Calculated results with some random noise added

Compound & Space group & System & Functional & Binding energy, neutral complex from neutral partners [eV] \\
\hline
zinc-blende InP & F-43m & complex of P at a site normally held by In and N substituting for P at nearest-neighbour separation & approximate HSE06 & 0.91 \\